Estimates, from a fitted model

For each compound: ML-estimated energy of formation [eV/atom]; ML-estimated bulk modulus B [gigapascals]; ML-estimated modulus of elasticity [GPa]
cesium silver telluride Cs3AgTe2: -1.00 12.7 15
MnBi0.33Sb1.67Te4: -0.25 31.1 44
cubic Ca-Au compound CaAu [Pm-3m]: -0.73 53 52
rhombohedral cesium manganese fluoride Cs4MnF6 [R-3c]: -2.94 27.7 32
GaH3: 0.17 8.8 19
vanadium fluoride V2F: -1.34 153 140
La2OTe2: -2.51 52 63
Pr2As5F21: -2.76 21.0 31